amorphous Si₀.₄₈Se₀.₂₇Ge₀.₂₅ by ML-r2SCAN meta-GGA (remark: a learned potential made the glass) -> static dielectric constant 13.9